Surrogate-model predictions

Within estimated HSE06, the complex formed by a Hf atom occupying an Al lattice site and the vanadium interstitial in sapphire (Al₂O₃) (remark: shallow levels aren't counted) is found to have a charge-state transition level (+2/+3) referenced to the VBM of 3.4 eV.
Within ML-HSE06, F on O's site next to La on Hf's site in monoclinic HfO2 in P21/c (remark: shallow levels aren't counted) is found to have a thermodynamic +1/0 level above the valence band of 0.51 eV.